{"compound": "tetragonal KIBr4", "space_group": "I4/mcm, #140", "method": "ML-r2SCAN", "formation enthalpy [eV/atom]": -0.7}